Machine-learning estimates:

## amorphous Si60Zr25Cu15 oxynitride with 46% N
ML-r2SCAN+rVV10 results
remark: a learned potential made the glass
density: 3.83 g/cm³

## P42/mnm ZnF2(110) on Fm-3m SrPo(100)
ML-r2SCAN+rVV10 with HSE06 band edges results
valence offset (film less substrate): -4.92 eV

## Na4PbGe2Te6 [C2]
ML-r2SCAN+rVV10 results
mean lattice thermal conductivity with one isotope of each element at 300 K by the Boltzmann equation in r2SCAN: 0.51 W/(m K)

## Tb2Rh3Ga5 [Ibam], (010) surface
ML-DFT-r2SCAN results
work function: 3.96 eV

## cubic MgS(100) on tetragonal InGaSb2(100) [zincblende (110)]
ML-r2SCAN+rVV10 with HSE06 band edges results
valence offset (film less substrate): -1.66 eV

## W3TiO4S4 [P-6m2]
ML-r2SCAN and r2SCAN+rVV10 results
static permittivity: 13.6

## FeCo4Sn (11-20) surface [P3m1, trigonal]
ML-DFT-r2SCAN results
work function: 4.64 eV

## AlP/AlAs0.5P0.5 heterojunction, (001) orientation, at the in-plane lattice constant of In0.0625Al0.9375P
ML-HSE06 + spin-orbit coupling results
remark: this method failed a lab check
hole barrier from the first layer into the second: -0.36 eV

## cubic YPt3(100)/cubic SrTiO3(100)
ML-r2SCAN+rVV10 results
remark: this method failed a lab check
work of separation: 2.59 J/m²

## Sr3S4 [Fdd2, orthorhombic]
ML-r2SCAN+rVV10 results
energy of formation: -2.07 eV per atom

## Sc9InTi2 [P4/mmm, tetragonal]
ML-DFT-r2SCAN results
estimated band gap: 0.00 eV

## Y7HfC4N16 (10-14) surface [R-3m, rhombohedral]
ML-DFT-r2SCAN results
work function: 4.02 eV

## CePt2Ga2 (112) surface [P4/nmm, tetragonal]
ML-DFT-r2SCAN results
surface energy: 1.17 J/m²

## Y2ScAl10Ni5 [P-43m, cubic]
ML-DFT-r2SCAN results
shear modulus: 80 GPa

## Zr5Al5In2Ag2Hg2 (0001) surface [P-3m1, trigonal]
ML-DFT-r2SCAN results
adsorption energy of N by r2SCAN: 0.95 eV

## FeAl15C12 [R3m, rhombohedral]
ML-DFT-r2SCAN results
bulk modulus: 166 GPa

## Bi2AsSe2 [C2/m, monoclinic], one arsenic and one bismuth atom with their lattice sites swapped, charge: 0
ML-r2SCAN+rVV10 results
energy to exchange two nearby atoms: 0.37 eV

## Hg0.0625Zn0.625Cd0.3125S/In0.25Al0.125Ga0.625P heterojunction, (001) orientation, at the in-plane lattice constant of ZnSe
ML-HSE06 + spin-orbit coupling results
remark: this method failed a lab check
electron barrier from the first layer into the second: 0.48 eV

## LaO2 [C2/m], (001) surface
ML-DFT-r2SCAN results
surface energy: 0.75 J/m²

## Hg5Te4Se [R3m, rhombohedral]
ML-G0W0 with spin-orbit coupling results
estimated band gap: 0.00 eV

## Li(110) coating on Mg-terminated aluminium diboride-structured MgB2(0001)
ML-r2SCAN+rVV10 results
remark: this method failed a lab check
work of separation: 1.48 J/m²

## Sc3Ag3Sn2CO12 [P-62m], (10-10) surface
ML-r2SCAN+rVV10 results
ionization potential: 5.63 eV

## Cu2BaRh2O6 [P21/c]
ML-DFT-HSE06 results
estimated band gap: 2.37 eV

## amorphous Ta53Si30Hf17 oxide
ML-r2SCAN+rVV10 results
remark: a learned potential made the glass
Young's modulus: 84 GPa